| Compound | Symmetry | Theory | CBM effective mass [m0] |
|---|---|---|---|
| ClSSb | P2_1/c | ML-r2SCAN+rVV10 | 0.7 |